SrMn(CO3)2 (space group P-31c) by ML-r²SCAN+U -> energy of formation -2.20 eV per atom
LuTa3O9 (space group P21/m), interstitial Ni by an ML model of the study of a defect (r²SCAN, against HSE06's band edges) (remark: further charges may be stable) -> defect's formation energy in mid-gap, under the growth that favours it -0.73 eV